{"formula": "HfN(100)/α-In2Se3 monolayer (octahedral In down)", "xc": "ML-r²SCAN+rVV10 with HSE06 band edges", "remark": "this method failed a lab check", "n-type Schottky barrier [eV]": -0.43}
{"formula": "Ba(110) coating on CuAlO2(01−12)", "xc": "ML-r²SCAN+rVV10 with HSE06 band edges", "n-type Schottky barrier [eV]": 0.90}
{"formula": "(Nd,Ta)O_x-inserted amorphous SiO2/HfO2 (inserted cations: 75% Nd, 25% Ta)", "xc": "ML-r2SCAN", "remark": "a learned potential made the glass; this method failed a lab check; the HfO2 is largely crystalline", "ΔV_th [V]": -0.426}
{"formula": "tetragonal ThZn2Ca2Si3O12", "sg": "I41/acd", "case": "silicon vacancy migration, ion charge: 2, path: the easiest", "xc": "ML-HSE06 on a learned potential's paths", "diffusion energy barrier [eV]": 2.24}
{"formula": "melt-quenched amorphous Sc–Zr–O (31.7 at.% Sc, 6.9 at.% Zr and 61.4 at.% O)", "xc": "ML-r2SCAN", "remark": "a learned potential made the glass", "low-frequency dielectric constant": 21.4}
{"formula": "orthorhombic Ru5Sr2B4", "sg": "Fmmm", "xc": "ML-r2SCAN", "bulk modulus [GPa]": 158}
{"formula": "Na12P2BrClO10", "sg": "P21", "case": "N on P's site", "xc": "ML-r²SCAN with HSE06 band edges", "remark": "further charges may be stable", "trap level E_t − E_v (0/1-) [eV]": 3.25}
{"formula": "NiIn on amorphous Al2O3", "xc": "ML-r2SCAN", "remark": "a learned potential made the glass", "work of separation W_sep without relaxation [J/m²]": 0.42}
{"formula": "triclinic SeF", "sg": "P1", "xc": "ML-r²SCAN+rVV10", "remark": "without LO-TO splitting", "maximum zone-center phonon frequency (no LO-TO splitting) [cm^-1]": 579}
{"formula": "P63/mmc Ti3Al(10-10) on Fd-3m C(100), fit 3", "xc": "ML-r²SCAN+rVV10 with HSE06 band edges", "remark": "this method failed a lab check", "n-type Schottky barrier [eV]": 4.00}
{"formula": "melt-quenched amorphous Sn–Ge–Ga–O (22.8 at.% Sn, 7.5 at.% Ge, 3.7 at.% Ga and 66 at.% O)", "xc": "ML-r²SCAN+rVV10", "remark": "a learned potential made the glass", "modulus of elasticity in tension [GPa]": 114}
{"formula": "(11-20) rhombohedral Y6SO12 surface", "sg": "R-3", "case": "from the bulk band edges", "xc": "ML-HSE06", "valence band maximum below the vacuum level [eV]": 4.87}
{"formula": "BaCa3Rh8", "sg": "Fd-3m", "case": "Rh and Ca on each other's sites, charge: 0", "xc": "ML-r2SCAN", "close anti-site pair energy [eV]": 2.32}
{"formula": "melt-quenched amorphous SiTe (atomic ratio Si:Te = 18:82)", "xc": "ML-HSE06", "remark": "a learned potential made the glass", "estimated band gap E_g excluding band-tail states [eV]": 1.44}
{"formula": "orthorhombic Al5InLa6", "sg": "Immm", "xc": "ML-r2SCAN", "estimated energy gap [eV]": 0.00}
{"formula": "Fm-3m Au(100) on P63/mmc Al5C3N(0001)", "xc": "ML-r²SCAN+rVV10 with HSE06 band edges", "remark": "this method failed a lab check", "n-type Schottky barrier [eV]": 1.19}
{"formula": "monoclinic C14H15BrN2O4", "sg": "P21", "xc": "ML-HSE06", "estimated energy gap [eV]": 4.08}
{"formula": "rhombohedral Sn4N", "sg": "R-3m", "xc": "ML-r²SCAN, from the Fermi surface", "average plasma frequency ω_p [eV]": 5.19}
{"formula": "trigonal La2O2Se(0001)/tetragonal CuGaS2(110) interface", "xc": "ML-r²SCAN+rVV10 with HSE06 band edges", "hole barrier from La2O2Se into CuGaS2 [eV]": -0.41}
{"formula": "rhombohedral PbMgSe2", "sg": "R3m", "xc": "ML-r²SCAN and r²SCAN+rVV10", "static dielectric constant ε_0": 29.4}
{"formula": "ScP on an AlN(000-1) substrate", "xc": "ML-r²SCAN with HSE06 band edges", "remark": "this method failed a lab check", "n-type Schottky barrier [eV]": 2.09}
{"formula": "(Cs,V)O_x-inserted amorphous SiO2/HfO2 (inserted cations: 50% Cs, 50% V)", "xc": "ML-r2SCAN", "remark": "a learned potential made the glass; this method failed a lab check; the HfO2 is largely crystalline", "ΔV_th [V]": -1.273}
{"formula": "tetragonal Zr3GeO8", "sg": "I-42m", "case": "zirconium-site holmium", "xc": "ML-r²SCAN with HSE06 band edges", "remark": "further charges may be stable; 4f levels left out", "trap level E_t − E_v (0/1-) [eV]": 0.73}
{"formula": "cubic NiYSb", "sg": "F-43m", "case": "antimony-site chromium", "xc": "ML-HSE06", "remark": "further charges may be stable", "trap level E_t − E_v (1+/0) [eV]": 0.01}